Surrogate-model predictions

| crystal | theory | remark | result |
|---|---|---|---|
| Os(0001) deposited on ZrO2(110) (polar orthorhombic hafnia structure) | surrogate r2SCAN+rVV10 | this method failed a lab check: a work of adhesion's change between two substrates | work of separation (WoS) 1.97 J/m2 |
| Pmmn Cu3Al(100) on Cmce Ga(100) | surrogate r2SCAN+rVV10 | - | work of interfacial separation 2.26 J/m2 |
| tetragonal PrSF(001) on top of cubic ZnTe(110) | surrogate r2SCAN+rVV10 | - | work of interfacial separation 0.26 J/m2 |
| Pm-3m PrMg(110) on P63/mmc Os(10-11) | surrogate r2SCAN+rVV10 | - | work of interfacial separation 3.82 J/m2 |
| cubic NaF(100) on top of ferroelectric orthorhombic HfO2(110) | surrogate r2SCAN+rVV10 | - | work of interfacial separation 1.07 J/m2 |
| I-42d CuGaS2(101) on P21/c Sr2B2O5(100) | surrogate r2SCAN+rVV10 | - | work of interfacial separation 1.23 J/m2 |
| trigonal CaCd2P2(0001) on top of tetragonal Rb2HgO2(101) | surrogate r2SCAN+rVV10 | - | work of interfacial separation 0.71 J/m2 |
| tetragonal Hf5Te4(110) on top of cubic GaP(110) | surrogate r2SCAN+rVV10 | this method failed a lab check: work of separation | work of interfacial separation 0.83 J/m2 |
| TiAl3-type NbGa3(001) on top of cubic CaO(100) | surrogate r2SCAN+rVV10 | this method failed a lab check: work of separation | work of interfacial separation 0.59 J/m2 |
| delafossite PtCoO2(0001) on top of hcp Er(10-10) | surrogate r2SCAN+rVV10 | - | work of interfacial separation 6.26 J/m2 |
| Pm-3m YMg(100) on Fm-3m DyH2(111) | surrogate r2SCAN+rVV10 | - | work of interfacial separation 1.49 J/m2 |
| 3C-Ag(111) on top of cubic SrHg(110) | surrogate r2SCAN+rVV10 | - | work of interfacial separation 1.66 J/m2 |
| cubic ScPt3(111) on top of cubic ScAl3(100) | surrogate r2SCAN+rVV10 | - | work of interfacial separation 3.98 J/m2 |
| tetragonal CoPt(101) on top of hexagonal Be(10-11) | surrogate r2SCAN+rVV10 | - | work of interfacial separation 4.46 J/m2 |
| I4/mcm W2B(101) on F-43m InSb(110) | surrogate r2SCAN+rVV10 | this method failed a lab check: work of separation | work of interfacial separation 2.42 J/m2 |
| P63/mmc Ti2AlC(0001) on I4/mmm Ba2HfS4(001) | surrogate r2SCAN+rVV10 | this method failed a lab check: work of separation | work of interfacial separation 1.76 J/m2 |
| cubic MgS(100) on top of wurtzite CuI(10-10) | surrogate r2SCAN+rVV10 | - | work of interfacial separation 0.37 J/m2 |
| I4/m Ti4O5(100) on P6322 Ni3N(0001) | surrogate r2SCAN+rVV10 | - | work of interfacial separation 3.67 J/m2 |
| cubic HoTe(100) on top of tetragonal TiSb2(101) | surrogate r2SCAN+rVV10 | - | work of interfacial separation 1.2 J/m2 |
| Im-3m W(100) on Pmn21 Cu3AsS4(110) | surrogate r2SCAN+rVV10 | this method failed a lab check: work of separation | work of interfacial separation 3.38 J/m2 |
| hexagonal Sr(10-10) on top of tetragonal YB4(100) | surrogate r2SCAN+rVV10 | - | work of interfacial separation 2.28 J/m2 |
| orthorhombic ScSi(001) on top of face-centered cubic Au(100) | surrogate r2SCAN+rVV10 | - | work of interfacial separation 2.85 J/m2 |
| Pm-3n Nb3Pt(111) on Fm-3m Cu(111) | surrogate r2SCAN+rVV10 | - | work of interfacial separation 3.49 J/m2 |
| Pnma SrRuO3(010) on P63/mmc Ru(10-11) | surrogate r2SCAN+rVV10 | - | work of interfacial separation 3.38 J/m2 |
| Fm-3m Ca(110) on P42/mnm MgF2(100) | surrogate r2SCAN+rVV10 | this method failed a lab check: work of separation | work of interfacial separation 0.55 J/m2 |
| Fm-3m Au(111) on Pbcn Mo2C(111) | surrogate r2SCAN+rVV10 | - | work of interfacial separation 3.15 J/m2 |
| cubic VH2(110) on top of cubic InP(110) | surrogate r2SCAN+rVV10 | this method failed a lab check: work of separation | work of interfacial separation 1.61 J/m2 |
| Pm-3m LiTl(110) on Cmce CoGe2(110) | surrogate r2SCAN+rVV10 | - | work of interfacial separation 1.74 J/m2 |
| orthorhombic InGaN2(100) [wurtzite (11-20)] on top of orthorhombic Ba3P4(010) | surrogate r2SCAN+rVV10 | - | work of interfacial separation 1 J/m2 |
| cubic TiC(100) on top of cubic BaS(100) | surrogate r2SCAN+rVV10 | this method failed a lab check: work of separation | work of interfacial separation 0.71 J/m2 |
| cubic AcH2(111) on top of MAX-phase Ti2GaN(0001) | surrogate r2SCAN+rVV10 | - | work of interfacial separation 2.29 J/m2 |
| hexagonal CdSe(0001)A on top of hexagonal Al5C3N(0001) | surrogate r2SCAN+rVV10 | - | work of interfacial separation 0.42 J/m2 |